{"compound": "film of crystalline TaTlC2 on a-Al2O3, interfacial oxygen 7 nm⁻²", "method": "ML-r2SCAN", "remark": "a learned potential made the glass", "work of separation W_sep without relaxation [J m-2]": 1.78}
{"compound": "Nb0.7Ta0.19Si0.11 glass", "method": "ML-r2SCAN", "remark": "a learned potential made the glass", "energy of formation [eV/atom]": -0.01}
{"compound": "KCuS", "space_group": "Pnma", "system": "Mg_Cu defect, Δμ at the growth limit of lowest defect ΔH_f", "method": "ML-r2SCAN+rVV10 with HSE06 band edges", "remark": "further charges may be stable", "formation energy ΔE_f with the Fermi level at the center of the bandgap [eV]": 2.49}
{"compound": "AcSb", "space_group": "P63/mmc", "method": "ML-HSE06", "predicted band gap [eV]": 0.17}
{"compound": "PtAl(111) deposited on Sb2AsS2(20-1)", "method": "ML-r2SCAN+rVV10", "remark": "this method failed a lab check", "work of separation [J m-2]": 1.50}
{"compound": "LiOH(001) deposited on NaErS2(10-14), lattice match 2", "method": "ML-r2SCAN+rVV10", "remark": "this method failed a lab check", "work of separation [J m-2]": 0.47}
{"compound": "Ba2Sr2Ti2O", "space_group": "I4/mmm", "system": "(100) surface", "method": "ML-r2SCAN+rVV10", "WF [eV]": 2.53}
{"compound": "FeGaF6", "space_group": "R-3", "system": "(10-14) surface plane, from the bulk band edges", "method": "ML-HSE06", "IP [eV]": 12.06}
{"compound": "In", "space_group": "P63/mmc", "system": "single scandium impurity atom", "method": "ML-r2SCAN", "solution enthalpy referenced to the pure solute element [eV]": -0.73}
{"compound": "RbRuMn2O6", "space_group": "P-31m", "method": "ML-r2SCAN+U", "formation energy from the elements [eV/atom]": -1.74}
{"compound": "YxBi1−xInO3 (x = 0.5)/KxNa1−xNbO3 (x = 0.5), strained to SrTiO3 (001)", "method": "an ML model of a dielectric-dependent hybrid + spin-orbit coupling", "remark": "this method failed a lab check", "VBO (Y0.5Bi0.5InO3 relative to K0.5Na0.5NbO3) [eV]": 0.92}
{"compound": "Ge2N2O", "space_group": "Cmc21", "system": "Ga_Ge defect", "method": "ML-HSE06", "remark": "further charges may be stable", "acceptor ionization energy (−1/0) [eV]": 1.05}
{"compound": "La3ScO6", "space_group": "R-3", "method": "ML-r2SCAN0", "ε(0)": 15.9}
{"compound": "CsKGa2TaO5(AsO4)", "space_group": "P212121", "method": "ML-r2SCAN", "ion-clamped dielectric constant (r²SCAN)": 2.92}
{"compound": "In0.375Al0.4375Ga0.1875As0.3125Sb0.6875/Hg0.125Cd0.8125Mg0.0625Se, strained to GaSb (001)", "method": "ML-HSE06 + spin-orbit coupling", "remark": "this method failed a lab check", "VBO (In0.375Al0.4375Ga0.1875As0.3125Sb0.6875 relative to Hg0.125Cd0.8125Mg0.0625Se) [eV]": 1.08}
{"compound": "1L-HfS2 supported on Tl(0001)", "method": "ML-r2SCAN+rVV10", "ideal work of separation (unrelaxed) [J m-2]": 0.56}
{"compound": "NiGeS3", "space_group": "Amm2", "system": "(013) surface, from the bulk band edges", "method": "ML-r2SCAN", "IP [eV]": 5.87}
{"compound": "Sc4N3Se", "space_group": "R-3m", "system": "(01-18) surface plane", "method": "ML-r2SCAN", "WF [eV]": 2.62}
{"compound": "Bi3FeO6", "space_group": "Cmc21", "system": "(130) surface, from the bulk band edges", "method": "ML-HSE06", "IP [eV]": 5.80}
{"compound": "AlN(000-1)–PtGa2 interface", "method": "ML-r2SCAN with HSE06 band edges", "remark": "this method failed a lab check", "electron barrier height [eV]": 2.89}
{"compound": "Rb2Bi2(SeO3)3F2", "space_group": "Cm", "system": "N_O defect", "method": "ML-HSE06", "remark": "further charges may be stable", "trap level E_t − E_v (0/+1) [eV]": 0.85}
{"compound": "Y2Ni2O5", "space_group": "C2/m", "method": "ML-r2SCAN", "valence-band hole effective mass [m0]": 3.24}
{"compound": "MnSe2 bilayer", "method": "ML-r2SCAN+rVV10", "remark": "this method failed a lab check", "work of separation [J m-2]": 0.316}
{"compound": "MgIn12Fe18Sn6As2", "space_group": "Immm", "method": "ML-r2SCAN", "free-carrier plasma frequency [eV]": 2.11}